Surrogate-model predictions

Compound  Functional  Remark  W_sep [J/m2]
cubic LiI(111) on top of orthorhombic BaZnF4(110)  ML-predicted r2SCAN+rVV10  -  0.8
hexagonal PbI2(0001) on top of rhombohedral BaTiO3(11-20)  ML-predicted r2SCAN+rVV10  -  0.29
tetragonal Zr5Te4(110) on top of body-centered cubic K(110)  ML-predicted r2SCAN+rVV10  -  0.51
cubic HfN(100) on top of hexagonal LiO(10-12)  ML-predicted r2SCAN+rVV10  this method failed a lab check: work of separation  7.1